Surrogate-model predictions for known or invented materials (not simulated directly):

We ran ML-r2SCAN+rVV10 on monoclinic HgCdP₄O₁₂ [C2/m, no. 12] and found that its theoretical density is 4.4 g/cm³.

When Rb3TbSiGeO7 [P-1] is calculated with ML-r2SCAN, the electron-polaron mass m_pol is 0.8 m_e.